BL ThNI was studied in ML-r2SCAN+rVV10 (remark: this method failed a lab check), where its work of separation equals 0.28 J/m2. Within ML-r²SCAN, amorphous 67SiO₂-28.3TiO₂-4.7P₂O₅ (mol%) (remark: a learned potential made the glass) is found to have a static relative permittivity ε_r of 5.9. The (310) facet of cubic InFe₆Y₁₂ (Im3̄, No. 204) was studied in ML-r²SCAN, where its surface energy σ equals 1.2 J/m2. Within ML-r²SCAN, orthorhombic Pt₆InAl₄Mg₂ (Pbam, No. 55) is found to have a shear modulus G of 58 GPa.